Machine-learning estimates, not calculations

β-Ga2O3, interstitial K atom adjacent to a single Li atom replacing Ga by ML-estimated HSE06 (remark: shallow levels aren't counted) → thermodynamic +2/+1 level above the valence band 0.61 eV
Hf0.5Zr0.5O2 in hafnia's polar orthorhombic form, with Hf and Zr in alternate (001) planes, nearest-neighbour pair of Be on the Hf sublattice and one Re atom in place of a host Hf atom by ML-HSE06 → complex binding energy, Be_Hf(-2) + Re_Hf(0) → Be_Hf–Re_Hf(-2) 0.18 eV
theta-Al2O3, complex formed by a Hf atom occupying an Al lattice site and a vanadium interstitial defect by surrogate HSE (remark: shallow levels aren't counted) → (0/+) CTL above the VBM 5.11 eV
3C-SiC, antimony replacing a silicon atom next to a copper atom at an interstitial site by ML-predicted HSE06 → neutral complex dissociation energy 0.69 eV
diamond cubic Si in Fd-3m, Se_Si-Cr_i pair by surrogate HSE06 (remark: shallow levels aren't counted) → charge transition level (+2/+1) below the conduction band minimum 0.91 eV
ZrO2, W on interstitial sites carrying total charge +2, tetragonal by ML-r2SCAN → activation energy for migration 2.23 eV
wurtzite AlN in P63mc, first-neighbour pair formed by the Sn_Al substitutional defect and the Al monovacancy by estimated HSE06 (remark: shallow levels aren't counted) → position of the -1/-2 level above the VBM 2.4 eV
ferroelectric orthorhombic HfO2, As replacing an O atom paired with a Cr interstitial by ML-estimated HSE06 (remark: shallow levels aren't counted) → transition level above valence band (+4/+3) 1.7 eV
low quartz (SiO2), substitutional B on the Si sublattice next to Nb on the Si site by ML-predicted HSE06 (remark: shallow levels aren't counted) → transition level below conduction band (0/-1) 2.17 eV
orthorhombic Si2N2O, Sn_i [0] by ML-predicted HSE06 → diffusion barrier 0.79 eV
crystalline InGaZnO4, with Ga and Zn ordered in rows, first-neighbour pair formed by the As_Ga substitutional defect and a single O interstitial by estimated HSE06 → energy lowering upon pairing, As_Ga(+2) + O_i(0) → As_Ga–O_i(+2) -0.1 eV
alpha-SnO in P4/nmm, Y on Sn's site next to interstitial Mn by surrogate HSE06 → binding energy (positive if they attract) (between neutral defects) -0.03 eV
cubic BAs in F-43m, extra, interstitial iron atom beside a Fe_B substitution by ML-HSE06 → binding energy (attraction positive) for Fe_B(+1) + Fe_i(0) → Fe_B–Fe_i(+1) 1.22 eV
zinc-blende SiGe in F-43m, nearest-neighbor pair of a strontium atom occupying a silicon site and beryllium on the germanium site, an ordered alloy by surrogate HSE06 (remark: shallow levels aren't counted) → -1/-2 level, VBM-referenced 0.41 eV
wurtzite GaN in P63mc, nearest-neighbour pair of the V_N defect and F at an interstitial site by estimated HSE06 → binding energy (positive if they attract) (v_N(+1) + F_i(+1) → v_N–F_i(+2)) 2.65 eV
h-BN, Sc on B's site next to Si on B's site by ML-predicted HSE06 (remark: shallow levels aren't counted) → depth of the 0/-1 level below the CBM 1.83 eV
bulk 2H-MoS2, Y_Mo-F_i complex by surrogate HSE06 → binding energy (positive if they attract) (between neutral defects) 0.54 eV
rock-salt MgO, substitutional As on the O sublattice paired with F on the O site by ML-estimated HSE06 → binding energy (positive if they attract) (As_O(+2) + F_O(+1) → As_O–F_O(+3)) -0.42 eV
zinc-blende GaAs, Zr_Ga-Cu_i pair by surrogate HSE06 → charge-neutral pair binding energy 0.69 eV
cubic diamond (C), Cl occupying one C site adjacent to substitutional Bi on the C site by ML-HSE06 (remark: shallow levels aren't counted) → E_C − ε(-1/-2) 0.56 eV